Predictions of a model fitted to DFT for real and hypothetical materials (not simulated directly).

formula & symmetry & case & theory & remark & result \\
\hline
(101) Rh2Fe7 surface & Fmmm, no. 69 & - & ML-r²SCAN & - & electron work function 4.12 eV \\
amorphous Si77Y12Al7Ti4 oxynitride with 5% N & - & - & ML-r²SCAN & a learned potential made the glass & ΔEf -2.92 eV atom⁻¹ \\
HfSiO4(100) [I41/amd] on InGaO3(0001) [P63/mmc] & - & - & ML-r²SCAN+rVV10 & this method failed a lab check & work per unit area to separate the interface into two free surfaces 1.44 J m-2 \\
CsH & Fm-3m, no. 225 & at 300 kelvin & ML-r²SCAN & - & lattice thermal conductivity κ_pure of isotopically pure material 2.83 W/m-K \\
Ba2GeF8 & C2/m, no. 12 & - & ML-r²SCAN & - & ion-clamped dielectric constant 2.19 \\
Fr2Ga6Sb3P13 & I4122 & - & ML-r²SCAN+rVV10 & - & formation enthalpy -0.32 eV atom⁻¹ \\
P63/mmc Sr(0001) on P4/nmm WO3(001) & - & - & ML-r²SCAN+rVV10 with HSE06 band edges & this method failed a lab check & φBn -0.96 eV \\
Ta(110)/BaF2(111) & - & - & ML-r²SCAN+rVV10 with HSE06 band edges & - & φBn 2.36 eV \\
Cd3CoFe8O16 & P-4m2, no. 115 & - & ML-r²SCAN+rVV10 & - & G 56 GPa \\
In0.25Ga0.75As0.6875Sb0.3125/AlSb heterostructure grown on InAs(001) & - & - & ML-HSE06 with spin–orbit coupling & this method failed a lab check & conduction band offset (AlSb relative to In0.25Ga0.75As0.6875Sb0.3125) 1.07 eV \\
Ga on InGaP2(001) & - & - & ML-r²SCAN & - & interfacial energy 0.43 J m-2 \\
LaMn2O(PO4)2 & Pnma, no. 62 & - & ML-r²SCAN+U & - & effective hole mass 6.4 m0 \\
Cu7Au & Fm-3m & - & ML-r²SCAN & - & G 52 GPa \\
melt-quenched amorphous aluminum germanium zirconium silicon oxide (Ge/(Al+Ge+Zr+Si) = 0.15, Zr/(Al+Ge+Zr+Si) = 0.09, Si/(Al+Ge+Zr+Si) = 0.08) & - & - & ML-r²SCAN+rVV10 & a learned potential made the glass & mass density ρm 3.61 g/cc \\
bilayer MoS2Cl2 & - & - & ML-r²SCAN+rVV10 & this method failed a lab check & energy per unit area required to separate the layers 0.223 J m-2 \\
SnZrPd2Bi2 & I-42d, no. 122 & - & ML-r²SCAN & without LO-TO splitting & top zone-centre optical mode 180 1/cm \\